Estimates, from a fitted model

# ML-estimated static permittivity; ML-estimated temperature of fusion [kelvins]; ML-estimated linear thermal expansion coefficient [10⁻⁶/K]
Rb2V2B2O7: 7.7 1511 13.2
Ta2Nd2O7Br2: 20.3 1821 10.9
Eu6Sb4PbO20 (P-1): 16.7 1821 7.0
VTiYbO6: 19.4 1907 6.0
SeF4: 7.0 250 35.9
Pd3Ta5Y3Nd2O26: 19.4 1890 6.9
CaZrNb2O8: 26.1 1942 8.5
Eu2SrO4: 18.7 2252 10.6
Rb6Be8O11: 7.5 1436 16.3
LaPGeO6: 11.4 1714 6.6
Nb2Ca11ZrP2S23: 13.6 1485 14.6
Cr2Sc3Nd3Tb6Se21: 22.7 1637 13.6
rhombohedral Cu2TiO4 (R-3, No. 148): 16.4 1539 9.2
TaK5O5: 9.4 1242 22.9
Ni4Nd2Ge2O11: 12.5 1942 10.3
V3O8F: 23.0 876 15.0
Nb4Sr3Ba2O15: 56 1869 12.0
Ba2CuBr2O2: 8.9 1298 20.0
Sr2EuNbO6: 31.5 2368 8.1
Ga0.13Fe1.87S3: 18.4 1253 12.9
WSr2MgS6: 16.4 1471 13.9
NdTaN2O: 124 2308 8.5
Cr2Y3La3Te2O18: 16.9 2115 8.1
KTa0.53Nb0.47O3: 569 2005 7.5